Note: every value here is a machine-learned estimate of the named method's result; none was calculated or measured. Some random noise has been added.

ML-predicted r2SCAN segregation energy (negative when the best interface site is more stable than a site inside the semiconductor) for an interstitial Zr atom at the interface between Ta and Ge(001) (remark: an idealized interface): -2.8 eV.
ML-predicted r2SCAN best-site segregation energy (interface minus semiconductor interior) for an interface between CoAl and Si(001) containing Ga at a site normally held by Si (remark: an idealized interface): -0.7 eV.
Here the minimum segregation energy (interface minus semiconductor interior, at the most favourable site) for Si at a site normally held by Ge at the buried interface of TaRh3 (relaxed from COD 1537859)-covered Ge(110) (remark: an idealized interface) is given by ML-predicted r2SCAN as -0.62 eV.
For the Zr interstitial at the interface that Ge(001) forms with PtAl2 (relaxed from COD 9009032) (remark: an idealized interface), the ML-predicted r2SCAN segregation energy per atom (most stable interface position minus a position inside the semiconductor) is -3.2 eV.
In the case of an extra Pd atom between lattice sites at the NiGa/Ge(001) interface (remark: an idealized interface), the segregation energy from ML-predicted r2SCAN is -1.62 eV.
Checked the ML-predicted r2SCAN energy of segregation (dopant at the optimal interface site minus dopant in the semiconductor) for Ir on Si(110) with substitutional Se on the Si site at the interface (remark: an idealized interface) and got -2.86 eV.
When the Bi_Ge substitutional defect at the interface of Ge(111) with an overlayer of TiSi (remark: an idealized interface) is treated with ML-predicted r2SCAN, the interface segregation energy (referenced to the dopant inside the semiconductor, negative if the best interface site attracts it) is -1.6 eV.
We consider substitutional Mg at the Si(111) face beneath a layer of NbGe2 (CrSi2 type) (remark: an idealized interface), for which the ML-predicted r2SCAN bulk-to-interface segregation energy is -2.8 eV.
If ML-predicted r2SCAN is used for the Ni3Sn4 (relaxed from COD 2106093)/Ge(110) interface with substitutional In (remark: an idealized interface), the resulting segregation energy (energy change on moving the dopant from inside the semiconductor to its most stable interface site) is -1.25 eV.
If ML-predicted r2SCAN is used for interstitial Pt at an interface site in the TaCr2/Ge(001) stack (remark: an idealized interface), the resulting best-site segregation energy is -2.4 eV.
Evaluating the segregation energy (dopant energy at the best interface site minus that inside the semiconductor) for substitutional S on the Ge site at the Ge(111) face beneath a layer of Y5Ge3 (Mn5Si3 type) (remark: an idealized interface) with ML-predicted r2SCAN gives -3.87 eV.
Entry for P substituting for Si at the plane of contact between amorphous HfTiO4 and Si(001) (remark: an idealized interface; a learned potential made the glass): ML-predicted r2SCAN dopant segregation energy (best interface site relative to the semiconductor interior, negative if the interface is preferred) = -0.77 eV.
For Ge substituting for Si at the interface that Si(001) forms with Hf5Ga3 (remark: an idealized interface), the ML-predicted r2SCAN segregation energy (final minus initial energy as the dopant leaves the semiconductor interior for the best interface site) is -0.2 eV.
